Machine-learning estimates, not calculations

Calculations on P63mc MgTe(11-20) on Cmc21 Cs2S3(010) with ML-estimated r2SCAN+rVV10 yield a work of separation of 0.41 J/m².
With ML-estimated r2SCAN+rVV10, we obtain for lead(001)/C40-type vanadium disilicide (0001) (remark: this method has passed no lab check, and failed one on pairs that react) a work of separation of 1.38 J/m².
Calculations on Cmcm Zr3AlN(001) with a Pmmn Ag3Sn(001) overlayer with ML-estimated r2SCAN+rVV10 yield a work of separation of 2.26 J/m².
With ML-estimated r2SCAN+rVV10, we obtain for R-3m NaScO2(0001) with a P63/mmc chromium aluminum carbide (0001) overlayer (remark: this method failed a lab check: work of separation) a work of separation of 0.7 J/m².
With ML-estimated r2SCAN+rVV10, we obtain for F-43m copper(I) chloride (110) with a Pnma hafnium monosilicide (110) overlayer (remark: this method failed a lab check: work of separation) a work of separation of 1.92 J/m².
Calculations on P2/c lutetium tantalate (010) with a Fm-3m praseodymium dihydride (111) overlayer with ML-estimated r2SCAN+rVV10 (remark: this method failed a lab check: work of separation) yield a work of separation of 1.03 J/m².
Calculations on Fm-3m gold(100) with an I4/mcm Hf2Ge(211) overlayer with ML-estimated r2SCAN+rVV10 yield a work of separation of 3.3 J/m².
Calculations on P21/c MoO2(10-1) on I4/m Nb5Te4(110) with ML-estimated r2SCAN+rVV10 yield a work of separation of 1.05 J/m².
Calculations on R3m molybdenum disulfide (0001) with an I4/mcm dinickel boride (110) overlayer with ML-estimated r2SCAN+rVV10 (remark: this method failed a lab check: work of separation) yield a work of separation of 1.7 J/m².
Calculations on tantalum(110)/rock salt-type potassium chloride (001) with ML-estimated r2SCAN+rVV10 (remark: this method failed a lab check: a work of adhesion's change between two substrates) yield a work of separation of 0.41 J/m².
Calculations on I41/amd terbium arsenate (100) with a P-3m1 lanthanum oxysulfide (0001) overlayer with ML-estimated r2SCAN+rVV10 yield a work of separation of 1.03 J/m².
Calculations on I4/mmm Ca4As2O(001) with a Pm-3m HfRu(100) overlayer with ML-estimated r2SCAN+rVV10 (remark: this method failed a lab check: work of separation) yield a work of separation of 2.21 J/m².